# A fitted model's guesses for real and hypothetical materials

Compound & Space group & System & Theory & Energy of formation [eV] \\
\hline
SrPtBi & P-6m2, #187 & neutral missing Sr atom (V_Sr), Sr-rich chemical potentials & ML-DFT-r2SCAN & 3.7 \\
Y2Co2P3O13 & P1, #1 & neutral missing O atom (V_O), O-rich chemical potentials & ML-r2SCAN+U & 4.1 \\
BaAg2SnSe4 & Ama2, #40 & neutral missing Ag atom (V_Ag), Ag-rich chemical potentials & ML-DFT-r2SCAN & 0.5 \\
Sc5C3As & Pnnm, #58 & neutral missing C atom (V_C), C-rich chemical potentials & ML-DFT-r2SCAN & 1.3 \\
YScTiO5 & Pbcn, #60 & neutral missing O atom (V_O), O-rich chemical potentials & ML-DFT-r2SCAN & 6.1 \\
LiCaTaO4 & Imma, #74 & neutral missing O atom (V_O), O-rich chemical potentials & ML-DFT-r2SCAN & 6.5 \\
ordered K2Rb2Br1.5Cl0.5O & P2_1, #4 & neutral missing Cl atom (V_Cl), Cl-rich chemical potentials & ML-DFT-r2SCAN & 4.8 \\
Pb2S3O & P31m & neutral O vacancy, O-rich & ML-r2SCAN+rVV10 & 1.9 \\
Cd(NH3)4C2O4 & P-1, #2 & neutral missing O atom (V_O), O-rich chemical potentials & ML-DFT-r2SCAN & 3.3 \\
Cs2Te2 & P63/mmc & neutral Te vacancy, Te-rich & ML-DFT-r2SCAN & 1.0 \\
Ba4ZrN4 & P-1, #2 & neutral missing N atom (V_N), N-rich chemical potentials & ML-DFT-r2SCAN & 2.4 \\
Mg2GePbN4 & Pmn2_1, #31 & neutral missing N atom (V_N), N-rich chemical potentials & ML-DFT-r2SCAN & 1.2 \\
Lu2Se2S & R-3m, #166 & neutral missing S atom (V_S), S-rich chemical potentials & ML-r2SCAN+rVV10 & 5.3 \\
C14H20CoN8O8 & P-1, #2 & neutral missing O atom (V_O), O-rich chemical potentials & ML-DFT-r2SCAN & 2.8 \\
ZnPd3O6 & Cmmm, #65 & neutral missing Zn atom (V_Zn), Zn-rich chemical potentials & ML-DFT-r2SCAN & 4.2 \\
LiB6C8N6 & Pmm2 & neutral N vacancy, N-rich & ML-DFT-r2SCAN & 6.2 \\
Hf6CuCN3 & Fddd & neutral Hf vacancy, Hf-rich & ML-DFT-r2SCAN & 3.3 \\
Hg3Cu8Se16 & P-3m1, #164 & neutral missing Se atom (V_Se), Se-rich chemical potentials & ML-r2SCAN+rVV10 & 0.6 \\
BaYAuTeSe2 & Cmcm, #63 & neutral missing Se atom (V_Se), Se-rich chemical potentials & ML-DFT-r2SCAN & 2.4 \\
SrHfO3 & C2/c, #15 & neutral missing O atom (V_O), O-rich chemical potentials & ML-r2SCAN0 & 6.9 \\
BeIr3Co7 & P6_3mc, #186 & neutral missing Ir atom (V_Ir), Ir-rich chemical potentials & ML-DFT-r2SCAN & 1.5 \\
Ba3TeP3 & Aea2, #41 & neutral missing Te atom (V_Te), Te-rich chemical potentials & ML-r2SCAN+rVV10 & 2.5 \\
triclinic K2Cr2O7 & - & neutral missing O atom (V_O), O-rich chemical potentials & ML-DFT-r2SCAN & 2.1 \\
Hf18TaVC17 & Amm2 & neutral V vacancy, V-rich & ML-DFT-r2SCAN & 3.1 \\